Surrogate-model predictions

We ran ML-r²SCAN+rVV10 on CoSn(0001) on top of VIr₃(111) and found that its work of interfacial separation is 5.25 J/m².

When Nb(110) on top of MoP₂(021) is calculated with ML-r²SCAN+rVV10, the work of interfacial separation is 3.97 J/m².

We ran ML-r²SCAN+rVV10 on FeCo(110) on top of Ni₃N(0001) and found that its work of interfacial separation is 4.56 J/m².

When ZrRu(100) on top of TaRu(110) is calculated with ML-r²SCAN+rVV10, the work of interfacial separation is 5.27 J/m².

We ran ML-r²SCAN+rVV10 on CuPd(110)/VSi₂(112̄1) (remark: this method has passed no lab check, and failed one on pairs that react) and found that its work of separation (WoS) is 3.52 J/m².

We ran ML-r²SCAN+rVV10 on WSi₂(001) on top of Rb₂HgO₂(001) (remark: this method failed a lab check: work of separation) and found that its work of interfacial separation is 0.36 J/m².

When Sr(111)/PbWO₄(101) is calculated with ML-r²SCAN+rVV10 (remark: this method failed a lab check: a work of adhesion's change between two substrates), the work of separation (WoS) is 1 J/m².

We ran ML-r²SCAN+rVV10 on Nb₄AlC₃(0001) on top of Ir₂Si(001) and found that its work of interfacial separation is 5 J/m².

We ran ML-r²SCAN+rVV10 on TaGe₂(101̄0) on top of Ru(0001) and found that its work of interfacial separation is 3.71 J/m².

We ran ML-r²SCAN+rVV10 on hexagonal C(0001) on top of Mg₃Sb₂(0001) (remark: this method failed a lab check: work of separation) and found that its work of interfacial separation is 0.36 J/m².

We ran ML-r²SCAN+rVV10 on TaMoN(001) on top of TbTe(100) and found that its work of interfacial separation is 1.19 J/m².

When cubic SrZrO₃(100) on top of LiI(110) is calculated with ML-r²SCAN+rVV10, the work of interfacial separation is 0.79 J/m².

When SrP(101̄0) on top of Mg₂GeO₄(110) is calculated with ML-r²SCAN+rVV10, the work of interfacial separation is 2.45 J/m².

We ran ML-r²SCAN+rVV10 on Ba₂BiSbO₆(0001) on top of NaO(0001) and found that its work of interfacial separation is 1.25 J/m².

We ran ML-r²SCAN+rVV10 on Im-3m Nb(111) on P63/mmc Na3Sb(0001) (remark: this method failed a lab check: work of separation) and found that its work of interfacial separation is 1.2 J/m².

We ran ML-r²SCAN+rVV10 on RhTe(101̄0) on top of ZnSnP₂(110) (remark: this method failed a lab check: work of separation) and found that its work of interfacial separation is 1.28 J/m².

We ran ML-r²SCAN+rVV10 on P6/mmm NbB2(0001) on P6/mmm MgB2(10-10) and found that its work of interfacial separation is 5.67 J/m².

When Cu(111) on top of Ba₂TiSi₂O₈(100) is calculated with ML-r²SCAN+rVV10 (remark: this method failed a lab check: work of separation), the work of interfacial separation is 0.74 J/m².

We ran ML-r²SCAN+rVV10 on WC(101̄0) on top of Hf₃Si₂(100) and found that its work of interfacial separation is 4.33 J/m².

We ran ML-r²SCAN+rVV10 on Fe(110) on top of CaNb₂O₄(100) (remark: this method failed a lab check: work of separation) and found that its work of interfacial separation is 2 J/m².

When TiRe(110) on top of trigonal SiO₂(101̄0) is calculated with ML-r²SCAN+rVV10 (remark: this method failed a lab check: work of separation), the work of interfacial separation is 3.42 J/m².

When Na(100) on top of PtGe(011) is calculated with ML-r²SCAN+rVV10, the work of interfacial separation is 1.55 J/m².

We ran ML-r²SCAN+rVV10 on Ca₂AsI(101̄4) on top of Na₃OCl(100) and found that its work of interfacial separation is 1.51 J/m².

We ran ML-r²SCAN+rVV10 on NiAl(110) on top of HfH₂(112) and found that its work of interfacial separation is 2.51 J/m².